Machine-learning estimates, not calculations

* θ-Al2O3, sodium in place of one aluminum atom paired with a vacancy on the aluminum site: ML-estimated HSE06 binding energy, neutral complex from neutral partners 1.78 eV
* zinc-blende InP, nearest-neighbour configuration of the Si_In substitutional defect and Sc substituting for In: ML-HSE06 binding energy (positive if they attract) (between neutral defects) -0.01 eV
* diamond cubic Si (space group Fd-3m), N at a Si site beside Ag on the Si site: ML-predicted HSE06 (remark: shallow levels aren't counted) energy of the +1/0 transition above the valence band top 0.19 eV
* α-quartz SiO2, Ga_O-K_i complex: ML-predicted HSE06 binding energy, neutral complex from neutral partners 4.93 eV
* hexagonal La2O3, N replacing an O atom beside substitutional C on the O sublattice: ML-HSE06 (remark: shallow levels aren't counted) ε(+7/+5) − E_V 0.95 eV
* rutile SnO2, nearest-neighbour pair of the Sb-on-Sn substitution and the Na_Sn substitutional defect: ML-estimated HSE06 pair binding energy (Na_Sn(-3) + Sb_Sn(+1) → Na_Sn–Sb_Sn(-2)) 1.38 eV
* wurtzite AlN, nearest-neighbour pair of one Sn atom in place of a host Al atom and a single Li atom replacing Al: ML-HSE06 charge-conserving binding energy for Li_Al(0) + Sn_Al(+1) → Li_Al–Sn_Al(+1) 0.31 eV
* ZrO2 (space group P21/c), zinc migration by the interstitial mechanism, monoclinic, charge 0: ML-r2SCAN hopping barrier for long-range diffusion 2.14 eV